Neural-network predictions for materials that may not exist:

ML-r²SCAN+rVV10 predicts that monoclinic Sb5 Y1 Zr1 (P2₁/m, no. 11) has an Im ε_inter at ħω = 2 eV of 23.7.

ML-r2SCAN meta-GGA predicts that tetragonal Ge5 Ir5 Ni1 Y1 (I4̄m2, no. 119) has an Im ε_inter at ħω = 2 eV of 17.1.

ML-r²SCAN+rVV10 predicts that monoclinic As1 La6 P2 Te3 (C2/m, no. 12) has an Im ε_inter at ħω = 2 eV of 2.01.

ML-r2SCAN meta-GGA gives monoclinic Au4 In3 Sn3 (Cm, no. 8) an Im ε_inter at ħω = 2 eV of 25.2.

ML-r2SCAN meta-GGA gives hexagonal C1 Ca1 Pt4 (P6/mmm, no. 191) an Im ε_inter at ħω = 2 eV of 20.8.

ML-r2SCAN meta-GGA gives monoclinic Fe4 Ti3 Zn2 (C2/m, no. 12) an Im ε_inter at ħω = 2 eV of 21.7.

ML-r2SCAN meta-GGA predicts that tetragonal Co9 In2 V1 (P4/mmm, no. 123) has an Im ε_inter at ħω = 2 eV of 26.0.

ML-r2SCAN meta-GGA predicts that orthorhombic Ge4 Ir4 La3 (Immm, no. 71) has an Im ε_inter at ħω = 2 eV of 15.6.

ML-r2SCAN meta-GGA gives monoclinic Au8 Rh4 Sc6 Ti3 (C2/m, no. 12) an Im ε_inter at ħω = 2 eV of 18.2.

ML-r2SCAN meta-GGA gives monoclinic Nb2 Pd2 Te3 (C2/m, no. 12) an Im ε_inter at ħω = 2 eV of 15.3.

ML-r²SCAN+rVV10 gives tetragonal Al6 Ba1 Bi8 Ca3 (I4/mmm, no. 139) an Im ε_inter at ħω = 2 eV of 16.6.

ML-r2SCAN meta-GGA gives Rh4Co5Ga (C2/m) an Im ε_inter at ħω = 2 eV of 25.8.

ML-r2SCAN meta-GGA predicts that rhombohedral Ca2 Li1 Pd3 (R3̄m, no. 166) has an Im ε_inter at ħω = 2 eV of 11.7.

ML-r2SCAN meta-GGA gives tetragonal In4 Sn4 Zn1 (I4/mmm, no. 139) an Im ε_inter at ħω = 2 eV of 20.5.

ML-r2SCAN meta-GGA predicts that tetragonal Ag1 Mg4 Ni1 (P4/mcc, no. 124) has an Im ε_inter at ħω = 2 eV of 15.8.

ML-r2SCAN meta-GGA predicts that tetragonal Ca2 Cu1 Mg1 (P4/mmm, no. 123) has an Im ε_inter at ħω = 2 eV of 7.1.

ML-r2SCAN meta-GGA predicts that monoclinic Au1 Rh3 (P2₁/m, no. 11) has an Im ε_inter at ħω = 2 eV of 25.9.

ML-r2SCAN meta-GGA predicts that orthorhombic Co1 Sb1 Se1 (Pmn2₁, no. 31) has an Im ε_inter at ħω = 2 eV of 23.4.

ML-r2SCAN meta-GGA predicts that ZrAgIr6 (P4/mmm) has an Im ε_inter at ħω = 2 eV of 29.6.

ML-r2SCAN meta-GGA predicts that orthorhombic Au2 Ca1 Hg1 (Cmmm, no. 65) has an Im ε_inter at ħω = 2 eV of 12.5.

ML-r2SCAN meta-GGA gives tetragonal Ag1 Au1 Cu1 Zn1 (I4̄m2, no. 119) an Im ε_inter at ħω = 2 eV of 1.47.

ML-r2SCAN meta-GGA predicts that tetragonal Fe4 Sn6 Zr3 (I4/mmm, no. 139) has an Im ε_inter at ħω = 2 eV of 19.4.

ML-r2SCAN meta-GGA gives tetragonal Co2 Sc4 Ta3 Ti3 Zr4 (P4/mmm, no. 123) an Im ε_inter at ħω = 2 eV of 20.3.

ML-r2SCAN meta-GGA predicts that tetragonal Al1 Ga3 Hf2 La1 (P4/mmm, no. 123) has an Im ε_inter at ħω = 2 eV of 20.4.